orthorhombic Sr2PdO3(001) with a rhombohedral As(0001) overlayer
functional: ML-r2SCAN+rVV10
remark: this method failed a lab check
work of separation: 0.46 J/m²

R-3m RbPrSe2(10-14) on Pm-3n Nb3Pt(110)
functional: ML-r2SCAN+rVV10
remark: this method failed a lab check
work of separation: 1.71 J/m²

chalcopyrite AgGaTe2(101) with a pyrite-type PdSb2(100) overlayer
functional: ML-r2SCAN+rVV10
remark: this method failed a lab check
work of separation: 0.60 J/m²

monoclinic TaON(100) with an orthorhombic CaTiO3(010) overlayer
functional: ML-r2SCAN+rVV10
remark: this method failed a lab check
work of separation: 1.90 J/m²

cubic LaN(100) with a monoclinic HfTe3(10-1) overlayer
functional: ML-r2SCAN+rVV10
remark: this method failed a lab check
work of separation: 0.82 J/m²

body-centered cubic Na(110) with a cubic ZrN(100) overlayer
functional: ML-r2SCAN+rVV10
remark: this method failed a lab check
work of separation: 0.69 J/m²

α-BaCu2Se2(100) with an orthorhombic TiGe2(010) overlayer
functional: ML-r2SCAN+rVV10
remark: this method failed a lab check
work of separation: 1.61 J/m²

hexagonal YB2(10-11) with a rutile-type IrO2(100) overlayer
functional: ML-r2SCAN+rVV10
remark: this method failed a lab check
work of separation: 4.52 J/m²